# Values estimated by a neural network (not first-principles results)

[an ML model of a learned potential] amorphous Si63Mg24Y13 oxynitride with 36% N: mass density ρ_m = 3.14 g cm⁻³
[ML-DFT (r2SCAN)] CuIrTe4 [C2/m]: room-temperature resistivity = 41.9 uOhm cm
[ML-hybrid DFT (HSE06)] Sr2TiReO6 [Pbam]: predicted E_gap = 1.39 eV
[ML-r2SCAN with hybrid band edges] amorphous Hf0.8Mg0.2O1.8 in contact with single-layer WSe2 (remark: a learned potential made the glass; this method failed a lab check): electron barrier height = 1.86 eV
[ML-DFT (r2SCAN)] BeIn on amorphous HfSiO4 (remark: a learned potential made the glass): work of adhesion W_ad for rigid separation = 0.94 J/m^2
[ML-DFT (r2SCAN)] Ti2Ga3/6H-SiC(0001) interface: energy per unit interface area = 1.62 J/m^2
[ML-r2SCAN+rVV10] trigonal Zr5Te6(11-20) deposited on orthorhombic MgTi2O5(001) (remark: this method failed a lab check): work of interfacial separation = 1.38 J/m^2
[ML-DFT (r2SCAN)] Ba2PbGe2 [P4/mbm], (211) surface: vacuum work function = 2.87 eV
[ML-DFT (r2SCAN)] Y5Si3S (101) [I4/mcm]: specific surface energy = 1.11 J/m^2
[ML-DFT (r2SCAN)] In3ScGeSn2 [Pmma]: bulk modulus = 56 GPa
[ML-DFT (r2SCAN)] lanthanum zirconium gallium titanium oxide glass (La0.58Zr0.29Ga0.07Ti0.06O1.675) (remark: a learned potential made the glass): ε(0) = 24.2
[ML-DFT (r2SCAN)] amorphous Hf50Sr22Ni19Si9 oxynitride with 21% N (remark: a learned potential made the glass): ε(0) = 16.1
[ML-r2SCAN+rVV10 with HSE06 band edges] cubic MgS(100) on a triclinic Ca2V2O7(100) substrate: valence band offset (MgS relative to Ca2V2O7) = 2.52 eV
[ML-r2SCAN+rVV10] Cs3K2AgBi2 [R-3m]: hole effective mass m_h* = 1.51 m_0
[ML-r2SCAN+U] TiMn4Al6S3O24 [I-4] (remark: without LO-TO splitting): top zone-centre optical mode = 1100 cm-1
[ML-r2SCAN+rVV10] LiC5H3O4N2·H2O [P1]: ΔH_f = -0.81 eV per atom
[ML-r2SCAN with HSE06 band edges] B [R-3m], H interstitial, at the chemical potential limit most favorable to the defect (remark: further charges may be stable): formation energy with the Fermi level at midgap = 2.44 eV
[ML-r2SCAN+rVV10] F-43m YPtSb(110) on Cmcm ZrTe5(010) (remark: this method failed a lab check): work of interfacial separation = 0.83 J/m^2
[ML-DFT (r2SCAN)] Ca2IrAs3Si4 [P-4m2]: ΔH_f = -0.53 eV per atom
[ML-hybrid DFT (HSE06)] HgTiTeO6 [P312]: predicted E_gap = 2.78 eV
[ML-DFT (r2SCAN)] Al-B glass (29 at.% B, balance Al) (remark: a learned potential made the glass): material density = 3.35 g cm⁻³
[an ML model of a dielectric-dependent hybrid with spin–orbit coupling] SrZr0.25Hf0.75O3/BiGa0.25Sc0.75O3 heterostructure grown on Ba0.5Sr0.5Zr0.25Hf0.75O3(001) (remark: this method failed a lab check): conduction band offset (BiGa0.25Sc0.75O3 relative to SrZr0.25Hf0.75O3) = -1.64 eV
[ML-DFT (r2SCAN)] YSn2 (010) [Cmcm]: specific surface energy = 0.96 J/m^2
[ML-hybrid DFT (HSE06)] RaGeTeO6 (10-12) [P-6c2], from the bulk band edges: valence band maximum below the vacuum level = 8.32 eV